According to ML-DFT-r2SCAN, Sn2CuZn16 intermetallic (space group R3m) has a reflectance (633 nm) of 76 %.